Mg₁₂Pr (I4/mmm) was studied in ML-r2SCAN, where its plasma frequency ωp equals 4.2 eV.
MgRu₂Sc₃ (P4/mmm) was studied in ML-r2SCAN, where its plasma frequency ωp equals 4.6 eV.
SrCa2ScSe4 (P2/m) was studied in ML-r2SCAN+rVV10, where its plasma frequency ωp equals 3.0 eV.
Ga₂Ir₃Cu (P4/mmm) was studied in ML-r2SCAN, where its plasma frequency ωp equals 6.0 eV.
Within ML-r2SCAN+rVV10, Ni₂Co₇Fe₇Sr₁₅ (R3m) is found to have a plasma frequency ωp of 1.7 eV.
ZrAlSc₄N₄ (P6₃/mmc) was studied in ML-r2SCAN, from the Fermi surface, where its mean plasma energy ħω_p equals 3.0 eV.
Within ML-r2SCAN, ZnAlZr₃Hf₃ (Immm) is found to have a plasma frequency ωp of 3.0 eV.
Sn₃MgAg (C2/c) was studied in ML-r2SCAN, where its plasma frequency ωp equals 5.2 eV.
Within ML-r2SCAN, Mn3Rh12Sn (P4/mmm) is found to have a plasma frequency ωp of 3.8 eV.
Within ML-r2SCAN, Ba3La3HfAu (I-4) is found to have a plasma frequency ωp of 1.5 eV.
Re2Pd6Sn (C2/m) was studied in ML-r2SCAN, where its plasma frequency ωp equals 3.2 eV.
Within ML-r2SCAN, Sc₄AsP₃Rh₂ (Pmm2) is found to have a plasma frequency ωp of 3.2 eV.
Ta₂TiBa₃O₉ (C2/m) was studied in ML-r2SCAN+U, where its plasma frequency ωp equals 2.2 eV.
Co₁₂Mg₅Ge₉ (Pmn2₁) was studied in ML-r2SCAN, where its ħω_p (r²SCAN) equals 1.7 eV.
CuRhMg₂Ge₄ (Amm2) was studied in ML-r2SCAN, where its plasma frequency ωp equals 4.9 eV.
Pt₂Rh₇Ca₂ (C2/m) was studied in ML-r2SCAN, where its plasma frequency ωp equals 3.7 eV.
Within ML-r2SCAN, BiFeMnSc₆ (P6̄m2) is found to have a plasma frequency ωp of 1.7 eV.
Within ML-r2SCAN, HgAuMn (Amm2) is found to have a plasma frequency ωp of 5.2 eV.
GaRhHf (Pnma) was studied in ML-r2SCAN, where its plasma frequency ωp equals 3.5 eV.
In₂₁Sc₉NO₂₂ (P4/mmm) was studied in an ML model of a sum over the Fermi surface (r2SCAN on LDA's structure, without spin-orbit coupling), where its mean plasma energy ħω_p equals 2.6 eV.
Al₃Pd₂Ca (Cmcm) was studied in ML-r2SCAN, where its plasma frequency ωp equals 4.0 eV.
Within ML-r2SCAN, ZnRhSrSi₂ (I4̄m2) is found to have a plasma frequency ωp of 4.6 eV.
Within ML-r2SCAN, PtNi₂TbBr (P4mm) is found to have a ħω_p (r²SCAN) of 2.8 eV.
InCuZr (P6₃/mmc) was studied in ML-r2SCAN, where its plasma frequency ωp equals 4.1 eV.
Within ML-r2SCAN, Co₂Ba₅ (C2/c) is found to have a plasma frequency ωp of 1.2 eV.
Pt₆ZrSm (P4/mmm) was studied in ML-r2SCAN, where its plasma frequency ωp equals 3.9 eV.
In₆NiSb₃Pt₃Au₂₄ (C222) was studied in ML-r2SCAN, where its plasma frequency ωp equals 4.2 eV.
Ti₂Sc₃Zr₆Ge₁₂ (R3m) was studied in ML-r2SCAN, where its plasma frequency ωp equals 2.4 eV.
Within ML-r2SCAN, La5CoGa2 (Pbam) is found to have a plasma frequency ωp of 2.0 eV.
Within ML-r2SCAN, Fe6MgSb (P4/mmm) is found to have a plasma frequency ωp of 4.8 eV.
Within ML-r2SCAN, Ga₂Rh₄La₃ (C2/m) is found to have a plasma frequency ωp of 3.1 eV.
Within ML-r2SCAN, GaIrNiHf (F4̄3m) is found to have a plasma frequency ωp of 1.6 eV.